Estimates for ideal, clean interfaces

estimated r2SCAN+rVV10 run on hexagonal NbB2(10-11) on CsCl-type TiRe(111) finished: work of separation (WoS) = 4.17 J/m²
estimated r2SCAN+rVV10 run on cubic LaMg(110) on hexagonal close-packed Os(10-11) finished: work of separation (WoS) = 3.74 J/m²
estimated r2SCAN+rVV10 run on I4/mmm TaNi2(110) on Fd-3m Si(111) (remark: this method failed a lab check: work of separation) finished: work of separation (WoS) = 3.71 J/m²
estimated r2SCAN+rVV10 run on Fm-3m Ni(100) on P63/mmc MoSe2(0001) (remark: this method failed a lab check: work of separation) finished: work of separation (WoS) = 1.52 J/m²